Estimates for ideal, clean interfaces

[ML-predicted r²SCAN+rVV10] P-6m2 MoC(10-10) on P63/mmc ScTe(10-13): work of separation = 3.14 J/m2
[ML-predicted r²SCAN+rVV10] Fm-3m Pt(100) on Pm-3m NbRh3(111): work of separation = 4.9 J/m2
[ML-predicted r²SCAN+rVV10] Pm-3m RuAl(110) on Pm-3m FeRh(100): work of separation = 4.11 J/m2
[ML-predicted r²SCAN+rVV10] SrPd5(10-10)/Bi2GeTe4(0001) (remark: this method failed a lab check: work of separation): work of separation = 1.64 J/m2
[ML-predicted r²SCAN+rVV10] LiBr(100)/CaZrO3(100): work of separation = 0.63 J/m2
[ML-predicted r²SCAN+rVV10] Li3PO4(100)/Ba3P4(010): work of separation = 0.4 J/m2
[ML-predicted r²SCAN+rVV10] orthorhombic BaTiO3(100)/Na4OI2(001): work of separation = 0.37 J/m2
[ML-predicted r²SCAN+rVV10] Fm-3m NbN(100) on P4/nmm PrOI(001) (remark: this method failed a lab check: work of separation): work of separation = 0.36 J/m2
[ML-predicted r²SCAN+rVV10] Pt(001) on Nb-ended NbB2(0001) (aluminium diboride structure) (remark: this method has passed no lab check, and failed one on pairs that react): work of separation = 6.86 J/m2
[ML-predicted r²SCAN+rVV10] Fm-3m Pd(100) on I-4 Zr3Te(110): work of separation = 5.23 J/m2
[ML-predicted r²SCAN+rVV10] Pm-3m LaCd(100) on Pbam Y4C5(110): work of separation = 1.82 J/m2
[ML-predicted r²SCAN+rVV10] W2C(101)/Co2MnGe(111): work of separation = 5 J/m2
[ML-predicted r²SCAN+rVV10] Pb(001)/HfSi(111) (FeB structure) (remark: this method has passed no lab check, and failed one on pairs that react): work of separation = 1.36 J/m2
[ML-predicted r²SCAN+rVV10] Nb3Sn(100)/HoHg(110): work of separation = 2.83 J/m2
[ML-predicted r²SCAN+rVV10] Ni3Sn4(001)/TiIr3(100): work of separation = 3.85 J/m2
[ML-predicted r²SCAN+rVV10] ScB12(110)/YMg(110): work of separation = 3.97 J/m2
[ML-predicted r²SCAN+rVV10] Sc(0001)/Mo2N(001) (anti-anatase structure) (remark: this method has passed no lab check, and failed one on pairs that react): work of separation = 3.82 J/m2
[ML-predicted r²SCAN+rVV10] NbPd3(001)/NbAs2(10-1): work of separation = 2.91 J/m2
[ML-predicted r²SCAN+rVV10] ScPO4(110)/La4Ti3O12(01-12): work of separation = 0.94 J/m2
[ML-predicted r²SCAN+rVV10] Au(110)/BaAgP(10-10) (remark: this method failed a lab check: work of separation): work of separation = 1.75 J/m2
[ML-predicted r²SCAN+rVV10] Im-3m V(100) on Pm-3m HoTl(110): work of separation = 2.89 J/m2
[ML-predicted r²SCAN+rVV10] Cmc21 Bi2GeO5(100) on Cmc21 BaMgF4(010): work of separation = 0.72 J/m2
[ML-predicted r²SCAN+rVV10] MgCl2(0001)/MgO2H2(0001): work of separation = 0.21 J/m2
[ML-predicted r²SCAN+rVV10] Ba2ZnO3(001)/ZnAl2Se4(100): work of separation = 0.33 J/m2